Learned estimates of DFT results for materials that may not exist (not first-principles results).

Compound; Symmetry; Case; Method; Formation energy [eV]
strontium zinc gallium sulfide (SrZnGa2S5); Cm; neutral vacant sulfur site (Va_S), S-rich conditions; ML-r2SCAN meta-GGA; 2.0
magnesium zirconium nitride (Mg3Zr4N7); P-4m2; neutral vacant nitrogen site (Va_N), N-rich conditions; ML-r2SCAN meta-GGA; 3.5
yttrium zinc gallium germanide (Y3ZnGa3Ge2); P-62m; neutral vacant yttrium site (Va_Y), Y-rich conditions; ML-r2SCAN meta-GGA; 2.7
thorium zinc cadmium telluride (Th20Zn3CdTe16); Pmma; neutral vacant thorium site (Va_Th), Th-rich conditions; ML-r2SCAN+rVV10; 0.9
manganese palladium boride (Mn4Pd12B); Im-3m; neutral vacant manganese site (Va_Mn), Mn-rich conditions; ML-r2SCAN meta-GGA; 2.4
Mg2Si4Te2Mo6Au; R-3; neutral Si vacancy, Si-rich; ML-r2SCAN+rVV10; 2.9
Ti12AlSi3C8; R-3m; neutral vacant carbon site (Va_C), C-rich conditions; ML-r2SCAN meta-GGA; 1.7
barium actinium aluminum oxide (BaAcAl3O7); Cmm2; neutral vacant actinium site (Va_Ac), Ac-rich conditions; ML-r2SCAN meta-GGA; 14.6